Estimated by a model fitted to DFT

At the ML-predicted r²SCAN+rVV10 level, B1 LaBi (100) on hexagonal MoP (10-11) shows a work of separation of 1.86 J/m². According to ML-predicted r²SCAN+rVV10, rhombohedral ZnTiO3 (10-14) on cubic CsAu (110) has a work of separation of 0.51 J/m². According to ML-predicted r²SCAN+rVV10, orthorhombic MoGe2 (001) on rhombohedral Ni3Se2 (10-11) has a work of separation of 1.87 J/m². According to ML-predicted r²SCAN+rVV10, hexagonal NbSe2 (0001) on monoclinic Ni3Sn4 (20-1) has a work of separation of 1 J/m².